Neural-network predictions (not calculations):

| crystal | symmetry | system | functional | remark | result |
|---|---|---|---|---|---|
| amorphous 77.9SiO₂–16.3La₂O₃–5.8TiO₂ (mol%) | - | - | ML-r2SCAN | a learned potential made the glass | energy of formation per atom -3.2 eV/atom |
| trigonal LaYGeICl | P-3m1 | at a temperature of 300 K | ML-r2SCAN+rVV10 | - | lattice thermal conductivity κ_pure of isotopically pure material 4 W m⁻¹ K⁻¹ |
| amorphous Sb₂₃As₁₃Se₅₉Te₅ | - | - | ML-r2SCAN with HSE06's shift | a learned potential made the glass; this method failed a lab check | estimated E_Tauc 1.3 eV |
| Ru(10-11)/single-layer HfSe₂ | - | - | ML-r2SCAN+rVV10 | - | ideal work of separation (unrelaxed) 1.5 J m⁻² |
| tetragonal LuTaO₄ | I4₁/a | (001) surface, from the bulk band edges | ML-r2SCAN | - | E_vac − E_VBM 8.0 eV |
| tetragonal Sn | I4₁/amd | Ir at infinite dilution | ML-r2SCAN | - | dissolution energy from the elemental solute 0.2 eV |
| amorphous Si₉Ge₁₉Se₇₂ | - | - | ML-r2SCAN+rVV10 | a learned potential made the glass | modulus of elasticity 13 GPa |
| tetragonal Zn₂SbO₄ | P4₁ | - | ML-HSE06 | - | estimated E_g 2.2 eV |
| fcc Au(111)/cubic GaN(110) interface, lattice match 2 | - | - | ML-r2SCAN+rVV10 with HSE06 band edges | this method failed a lab check | Schottky barrier Φ_n 1.2 eV |
| trigonal AlSi₂S | P-3m1 | - | ML-r2SCAN+rVV10 | - | bulk modulus B_0 47 GPa |
| Hf4Ti2C3S3 | C2/c | (11-1) surface | ML-r2SCAN | - | surface energy per unit area 1.7 J m⁻² |
| triclinic ordered K₀.₅Li₀.₅Al₀.₅Ga₀.₅Br₂Cl₂ | P1 | - | ML-r2SCAN+rVV10 | - | m_e* 0.7 m_0 |
| Zn2SnGeN4 | P2 | interstitial H | ML-HSE06 | further charges may be stable | (0/+1) thermodynamic transition level above the valence band edge 2.0 eV |
| amorphous Si₀.₉₂Sc₀.₀₈O₁.₄₂₅N₀.₃₅₆ | - | - | ML-HSE06 | a learned potential made the glass | estimated band gap (tail states included) 4.6 eV |
| monoclinic BaSrFe₄O₇ | Cc | (13-3) surface, from the bulk band edges | ML-r2SCAN+U | - | E_vac − E_VBM 4.4 eV |
| Pt7Cu on Si(110) | - | - | ML-r2SCAN with HSE06 band edges | this method failed a lab check | Schottky barrier Φ_n 0.6 eV |
| amorphous Sb₃₉Si₁₂S₃₈Te₁₁ | - | - | ML-r2SCAN+D3 | a learned potential made the glass | estimated E_g excluding tail states 1.5 eV |
| PtSn₄/Si(100) contact | - | - | ML-r2SCAN | - | interface energy E_int 0.7 J m⁻² |
| orthorhombic Rb₂K₂MgGa₂As₄ | Pbcm | - | ML-r2SCAN+rVV10 | - | bulk modulus B_0 25 GPa |
| monoclinic In₃Ru₁₁O₂₀F₁₁ | C2 | - | ML-r2SCAN | - | estimated E_g 0.0 eV |
| Mg(0001)/LaInO₃(100) (orthorhombic perovskite type) interface | - | - | ML-r2SCAN+rVV10 | this method failed a lab check | interface separation energy 1.7 J m⁻² |
| LaSF | P63/mmc | - | ML-r2SCAN | - | m_e* 0.6 m_0 |
| amorphous Ga₃₄Se₆₆ | - | - | an ML model of a learned potential | - | density ρ 4.5 g/cm³ |
| orthorhombic ordered Fe₅Si₀.₅Ge₂.₅Ni₈ | Pmmm | V_Ge⁰, Ge-rich conditions | ML-r2SCAN | - | energy of formation 1.4 eV |
| TiZr5O12 | C2 | - | ML-r2SCAN | - | high-frequency dielectric constant ε_∞ 5.3 |
| TaTiC2 | R-3m | - | ML-r2SCAN, quasi-harmonic to first order | - | α_V/3 at 300 K (r2SCAN) 6 ppm/°C |
| orthorhombic Cs₆K₁₃Tl₃Ag₂Bi₁₀ | Ibam | - | ML-r2SCAN+rVV10 | - | estimated E_g 0.6 eV |
| hexagonal BN(0001) grown on monoclinic As₂Te₃(001) | - | - | ML-r2SCAN+rVV10 | this method failed a lab check | work of separation per unit area 0.3 J m⁻² |
| amorphous Sb13Ge17S70 | - | - | ML-r2SCAN+D3 | a learned potential made the glass | energy of formation per atom -0.2 eV/atom |
| cubic BeSn₃RuF₄ | P-43m | - | ML-HSE06 | - | estimated E_g 2.1 eV |
| Si0.84375Ge0.15625/Si0.28125Ge0.71875 on Si0.375Ge0.625(001) | - | - | ML-HSE06 + spin-orbit coupling | this method failed a lab check | conduction band step from Si₀.₈₄₃₇₅Ge₀.₁₅₆₂₅ to Si₀.₂₈₁₂₅Ge₀.₇₁₈₇₅ 0.5 eV |